ML estimates for known or invented materials (not calculations):

| formula | space group | theory | conduction spin splitting coefficient α [eV Å] |
|---|---|---|---|
| Na5SiAs3 | Pnma | ML-r²SCAN + spin-orbit coupling | 0.0000 |
| CeThSe4 | P4/mmm | ML-r²SCAN + spin-orbit coupling | 0.0000 |
| KTa(NO3)Cl3 | P21/c | ML-r²SCAN + spin-orbit coupling | 0.0000 |
| Tl2PbGeCl6 | C2/m | ML-r²SCAN + spin-orbit coupling | 0.0000 |
| Bi6IrO12 | R-3 | ML-r²SCAN + spin-orbit coupling | 0.0000 |
| CH6MgN2O10Re2 | P-1 | ML-r²SCAN + spin-orbit coupling | 0.0000 |
| Cs3Mg2I5Cl2 | I4/mmm | ML-r²SCAN + spin-orbit coupling | 0.0000 |
| CsTl2BSe3 | P21/m | ML-r²SCAN + spin-orbit coupling | 0.0000 |
| Dy7Tl2CuI17Br7 | P-1 | ML-r²SCAN + spin-orbit coupling | 0.0000 |
| TlAgO(SeO4) | C2/c | ML-r²SCAN + spin-orbit coupling | 0.0000 |
| Sr3La2WO9 | P-3m1 | ML-r²SCAN + spin-orbit coupling | 0.0000 |
| Cs2P3 | Fddd | ML-r²SCAN + spin-orbit coupling | 0.0000 |
| C4H8AgBF4Te2 | P-1 | ML-r²SCAN + spin-orbit coupling | 0.0000 |
| C7H14KN2O11V2 | P-1 | ML-r²SCAN + spin-orbit coupling | 0.0000 |
| Sr5As2OS | P4/mmm | ML-r²SCAN + spin-orbit coupling | 0.0000 |
| C14H15ClO4 | P-1 | ML-r²SCAN + spin-orbit coupling | 0.0000 |